Learned estimates of DFT results (not calculations)

an ML model of a dielectric-dependent hybrid + SOC gives the β-Al1.25Ga0.75O3/β-Al0.75In0.25GaO3 interface, pseudomorphic on β-In2O3(001) (remark: this method failed a lab check) a valence band offset of β-Al1.25Ga0.75O3 with respect to β-Al0.75In0.25GaO3 of -0.12 eV. ML-GW (G₀W₀@r2SCAN) gives Cu16GeSi7Se16S8 (Pm) an estimated energy gap of 1.15 eV.